# Estimates from a network trained on simulations for real and hypothetical materials

Crystal, Symmetry, Theory, Result
Sr2Ta2O7, Cmcm, ML-HSE06 hybrid DFT, ion-clamped dielectric constant 3.93
Cs6Zn3As4S12, C2221, ML-r2SCAN meta-GGA, ion-clamped dielectric constant 4.17
cesium mercury gallium selenide CsHgGaSe3, C2/c, ML-r2SCAN meta-GGA, high-frequency dielectric constant ε∞ (r2SCAN) 5.72
La2(SiN2)3, C2/m, ML-r2SCAN meta-GGA, high-frequency dielectric constant ε∞ (r2SCAN) 5.43
Ca7Hf(BO3)6, R-3, ML-r2SCAN meta-GGA, ion-clamped dielectric constant 2.97
NiV4O9, P2/c, ML-r2SCAN+U and PBEsol+U, ion-clamped dielectric constant 9.0
TaCl4F, I-4, ML-HSE06 hybrid DFT, ion-clamped dielectric constant 2.99
isokite (CaMg(PO4)F), -, ML-r2SCAN meta-GGA, ion-clamped dielectric constant 2.64
ordered Ba1.5Ca0.5Si, Pmc21, ML-r2SCAN meta-GGA, ion-clamped dielectric constant 15.2
potassium calcium erbium selenide K3Ca6Er6Se20, P-1, ML-r2SCAN and r2SCAN+rVV10, ion-clamped dielectric constant 5.94
PrGdMo2O9, P31m, ML-r2SCAN meta-GGA, ion-clamped dielectric constant 3.77
SrVCu3Ge2O11, P1, "ML-HSE06, on the structure from r2SCAN+U", ion-clamped dielectric constant 4.03
strontium lutetium bismuth oxide Sr2LuBiO6, P21/c, ML-r2SCAN meta-GGA, ion-clamped dielectric constant 4.31
MgTl4CdSe8, Cm, ML-r2SCAN meta-GGA, high-frequency dielectric constant ε∞ (r2SCAN) 9.4
lithium vanadium copper sulfide Li4VCu3S6, R3m, ML-HSE06 hybrid DFT, ion-clamped dielectric constant 5.01
magnesium indium fluoride MgInF5, P-1, ML-r2SCAN and HSE06, ion-clamped dielectric constant 2.05
Ba3YB9O18, P63/m, ML-r2SCAN meta-GGA, high-frequency dielectric constant ε∞ (r2SCAN) 2.79
Na2Li2VBi2RuO12, P21, ML-PBEsol+U, ion-clamped dielectric constant 6.75
Ba3YRhO6, R-3c, ML-r2SCAN meta-GGA, ion-clamped dielectric constant 4.67
MgCuSi2SeO8, P2, "ML-HSE06, on the structure from r2SCAN+U", ion-clamped dielectric constant 3.08
Zr3PdPt2O9, Cm, ML-r2SCAN meta-GGA, high-frequency dielectric constant ε∞ (r2SCAN) 7.59
copper lithium indium selenide CuLiIn2Se4, Fmm2, ML-HSE06 hybrid DFT, ion-clamped dielectric constant 6.49
Fr3YCo2H10, P63/mmc, ML-r2SCAN meta-GGA, high-frequency dielectric constant ε∞ (r2SCAN) 4.17
ordered Mg0.5Cd0.5Se, R3m, ML-r2SCAN and r2SCAN+rVV10, ion-clamped dielectric constant 5.23